Learned estimates of DFT results.

1. triclinic Ac7Mo8O24 [P1, no. 1]: ML-r2SCAN+U lead of parallel spins over the best other order -78 meV per magnetic atom
2. tetragonal HfScTiGe [P4/mmm, no. 123]: ML-DFT-r2SCAN interband ε2 (1.5 eV) 27
3. tetragonal Ca2Pd3InV4 [P-4m2, no. 115]: ML-DFT-r2SCAN interband ε2 (1 eV) 34
4. tetragonal V2RhIn [P4/mmm, no. 123]: ML-DFT-r2SCAN reflectance (450 nm) 55 %
5. trigonal CaCd2As2 [P-3m1, no. 164], evaluated at temperature T = 300 K: ML-DFT-r2SCAN four phonon percent of heat carrying phonons scattering 9
6. tetragonal InIr3Ga2 [P4/mmm, no. 123]: ML-DFT-r2SCAN cohesive energy 5.3 eV/atom
7. cubic RhBiP [P2_13, no. 198]: ML-DFT-r2SCAN states at Fermi level 0.42 per eV per atom
8. monoclinic PbSnS2 [C2/m, no. 12]: ML-r2SCAN+rVV10 distance to the next valence band 0.99 eV
9. orthorhombic La2Ag3AuGa4 [Aea2, no. 41]: ML-DFT-r2SCAN transverse sound speed 1.9 km/s
10. trigonal LaPtBr [P-3m1, no. 164]: ML-r2SCAN+rVV10 shifted to the HSE06 gap onset of direct absorption at 1 per μm 1.1 eV
11. triclinic C22Ag12MnO8 [P-1, no. 2]: ML-r2SCAN+rVV10 elastic constant (C11) 138 GPa
12. monoclinic PbGa3Te4 [C2/m, no. 12]: ML-DFT-r2SCAN birefringence 0.24